Neural-network predictions for known or invented materials:

Calculations on Pm-3m TbHg(100) on Fm-3m Cu(100), fit 2 with ML-r2SCAN+rVV10 yield a contact potential of -1.17 eV.
Calculations on AuSn4 (P4132, #213) with ML-DFT-r2SCAN yield a colour CIELAB (L*) of 90.2.